Surrogate-model predictions for materials that may not exist

## Hf4Mg12Al6Cu3Rh5 in P1
ML-DFT (r2SCAN) results
predicted bandgap: 0.00 eV

## TiPd3 in Pm-3m
ML-DFT (r2SCAN) results
average linear thermal expansion coefficient at 300 K: 11.4 ppm/°C

## YSbOS2 in P4/nmm
ML-DFT (r2SCAN) results
unscreened plasma frequency ωp from the r²SCAN functional: 3.31 eV

## CsBiN in C2/m, vacancy-mediated nitrogen self-diffusion, path: the easiest
ML-r²SCAN on a learned potential's paths results
migration energy ΔEm: 1.06 eV

## TlMgGaF6 in Imma
ML-hybrid DFT (HSE06) results
predicted bandgap: 6.66 eV

## film of Na(110) on valentinite-type Sb2O3(100)
ML-r²SCAN+rVV10 with HSE06 band edges results
n-type SBH: 0.22 eV

## Ba2Bi2IrRh3S11 in P1, neutral sulfur vacancy, S-rich regime
ML-r²SCAN+rVV10 results
E_form: 1.91 eV

## nickel-silicon-tellurium-selenium glass (6 at.% Ni, 11 at.% Si, 16 at.% Te and 67 at.% Se)
an ML model of a learned potential results
mass density (ρ): 4.13 g/cm3